Learned estimates of DFT results for real and hypothetical materials (not simulated directly)

PdPt3Si4 (space group Pm, #6) by ML-r2SCAN meta-GGA => ħω_p (r²SCAN) 4.7 eV
AgNi5Sc6 (space group Cmmm, #65) by ML-r2SCAN meta-GGA => plasma frequency ωp 5.6 eV
Gd7Y2Te2 (space group Imm2) by ML-r2SCAN meta-GGA => plasma frequency ωp 1.4 eV
Sc6Cu7Ni3Sn2Au (space group Cmmm) by ML-r2SCAN, from the Fermi surface => mean plasma energy ħω_p 3.3 eV
In2IrCa (space group Cmcm, #63) by ML-r2SCAN meta-GGA => plasma frequency ωp 4.5 eV
AuNiSc (space group C2/m, #12) by ML-r2SCAN meta-GGA => plasma frequency ωp 4.1 eV
Ti3Co2Ga3 (space group P63/mcm) by ML-r2SCAN meta-GGA => plasma frequency ωp 1.9 eV
Ni2Ir5 (space group Pbam) by ML-r2SCAN meta-GGA => plasma frequency ωp 4.1 eV
CuDyMg4 (space group C2/m, #12) by ML-r2SCAN meta-GGA => plasma frequency ωp 4.4 eV
Ru6NiV2 (space group Fmmm, #69) by ML-r2SCAN meta-GGA => plasma frequency ωp 4.6 eV
In3ZnTi12 (space group P4/mmm, #123) by ML-r2SCAN meta-GGA => plasma frequency ωp 2.2 eV
Ba2Mg12Ag7 (space group P-6) by ML-r2SCAN meta-GGA => plasma frequency ωp 4.1 eV